Learned estimates of DFT results for known or invented materials.

ML-r2SCAN run on MoIr/3C-SiC(110) Schottky contact finished: energy per unit interface area = 2.24 J m-2
ML-r2SCAN run on FeGe on BP(001) finished: energy per unit interface area = 1.70 J m-2